ML estimates for materials that may not exist (not simulated directly):

1. a-La0.5B0.5O0.91N0.39 in contact with Si: ML-r²SCAN with hybrid band edges (remark: a learned potential made the glass; this method failed a lab check) electron injection barrier 1.85 eV
2. a-Si0.9Ac0.1O0.43N1.01 in contact with 4H-SiC: ML-r²SCAN with hybrid band edges (remark: a learned potential made the glass; this method failed a lab check) electron injection barrier 1.70 eV
3. a-P0.6Sc0.4O2.1 in contact with SiGe3: ML-r²SCAN with hybrid band edges (remark: a learned potential made the glass; this method failed a lab check) electron injection barrier 3.66 eV
4. a-Ho2O3 in contact with 1L WS2: ML-r²SCAN with hybrid band edges (remark: a learned potential made the glass; this method failed a lab check; 4f levels left out) electron injection barrier 2.91 eV
5. a-Mg0.9Sm0.1O1.05 in contact with GaN: ML-r²SCAN with hybrid band edges (remark: a learned potential made the glass; this method failed a lab check; 4f levels left out) electron injection barrier 0.96 eV
6. amorphous Ga0.8Ca0.2O1.4 on InGaAs2: ML-r²SCAN with hybrid band edges, after melting in r²SCAN (remark: this method failed a lab check) electron injection barrier 1.15 eV
7. a-TiO2 in contact with 3C-SiC: ML-r²SCAN with hybrid band edges (remark: a learned potential made the glass; this method failed a lab check) electron injection barrier 0.71 eV
8. a-La0.8Si0.2O1.6 in contact with 1L WS2: ML-r²SCAN with hybrid band edges (remark: a learned potential made the glass; this method failed a lab check) electron injection barrier 3.45 eV
9. a-Nd0.6Si0.4O1.46N0.16 in contact with 4H-SiC: ML-r²SCAN with hybrid band edges (remark: a learned potential made the glass; this method failed a lab check; 4f levels left out) electron injection barrier 1.24 eV
10. a-Al0.8La0.2O1.5 in contact with SiGe: ML-r²SCAN with hybrid band edges (remark: a learned potential made the glass; this method failed a lab check) electron injection barrier 2.31 eV
11. a-Ta0.6Sm0.4O2.1 in contact with 4H-SiC: ML-r²SCAN with hybrid band edges (remark: a learned potential made the glass; this method failed a lab check; 4f levels left out) electron injection barrier 0.31 eV
12. a-Ti0.7As0.3O1.85 in contact with 1L WS2: ML-r²SCAN with hybrid band edges (remark: a learned potential made the glass; this method failed a lab check) electron injection barrier 0.28 eV
13. a-Si0.8Ge0.2O1.71N0.19 in contact with GaSb: ML-r²SCAN with hybrid band edges (remark: a learned potential made the glass; this method failed a lab check) electron injection barrier 3.02 eV
14. amorphous La0.6Pr0.4O0.91N0.39 on GaN: ML-r²SCAN with hybrid band edges (remark: a learned potential made the glass; this method failed a lab check; 4f levels left out) electron injection barrier 0.48 eV
15. a-Sc2O3 in contact with GaN: ML-r²SCAN with hybrid band edges (remark: a learned potential made the glass; this method failed a lab check) electron injection barrier 1.66 eV
16. amorphous P0.8Hf0.2O1.6 on monolayer MoTe2: ML-r²SCAN with hybrid band edges (remark: a learned potential made the glass; this method failed a lab check) electron injection barrier 2.38 eV
17. a-Si0.7Hf0.3O1.71P0.19 in contact with Si: ML-r²SCAN with hybrid band edges (remark: a learned potential made the glass; this method failed a lab check) electron injection barrier 2.54 eV
18. amorphous Zr0.7Y0.3O1.85 on 4H-SiC: ML-r²SCAN with hybrid band edges (remark: a learned potential made the glass; this method failed a lab check) electron injection barrier 0.28 eV
19. amorphous Ta2O5 on Ge: ML-r²SCAN with hybrid band edges (remark: a learned potential made the glass; this method failed a lab check) electron injection barrier 1.59 eV
20. a-Al0.8Er0.2O1.5 in contact with Si: ML-r²SCAN with hybrid band edges (remark: a learned potential made the glass; this method failed a lab check; 4f levels left out) electron injection barrier 1.62 eV
21. a-Ga0.8Sm0.2O1.29N0.14 in contact with GaN: ML-r²SCAN with hybrid band edges (remark: a learned potential made the glass; this method failed a lab check; 4f levels left out) electron injection barrier 0.61 eV
22. a-In2Si2O7 in contact with 1L WS2: ML-r²SCAN with hybrid band edges (remark: a learned potential made the glass; this method failed a lab check) electron injection barrier -0.13 eV
23. a-Tb0.7P0.3O1.1N0.47 in contact with 4H-SiC: ML-r²SCAN with hybrid band edges (remark: a learned potential made the glass; this method failed a lab check; 4f levels left out) electron injection barrier 0.96 eV
24. a-ScLuO3 in contact with InGaAs2: ML-r²SCAN with hybrid band edges (remark: a learned potential made the glass; this method failed a lab check) electron injection barrier 2.83 eV
25. a-Hf0.9Ti0.1O2 in contact with GaN: ML-r²SCAN with hybrid band edges (remark: a learned potential made the glass; this method failed a lab check) electron injection barrier 1.55 eV
26. a-Be0.8Si0.2O1.2 in contact with InGaAs2: ML-r²SCAN with hybrid band edges (remark: a learned potential made the glass; this method failed a lab check) electron injection barrier 4.19 eV
27. amorphous In0.6Si0.4O1.24N0.31 on Si: ML-r²SCAN with hybrid band edges, after melting in r²SCAN (remark: this method failed a lab check) electron injection barrier -0.50 eV
28. a-Y0.9Al0.1O1.5 in contact with Si: ML-r²SCAN with hybrid band edges (remark: a learned potential made the glass; this method failed a lab check) electron injection barrier 1.74 eV
29. a-La0.6Y0.4O1.5 in contact with 1L MoS2: ML-r²SCAN with hybrid band edges (remark: a learned potential made the glass; this method failed a lab check) electron injection barrier 3.69 eV
30. a-InLaO3 in contact with 4H-SiC: ML-r²SCAN with hybrid band edges (remark: a learned potential made the glass; this method failed a lab check) electron injection barrier -1.26 eV
31. a-Si0.8P0.2O2.1 in contact with GaN: ML-r²SCAN with hybrid band edges (remark: a learned potential made the glass; this method failed a lab check) electron injection barrier 4.12 eV
32. a-Sc2O3 in contact with InGaP2: ML-r²SCAN with hybrid band edges (remark: a learned potential made the glass; this method failed a lab check) electron injection barrier 1.85 eV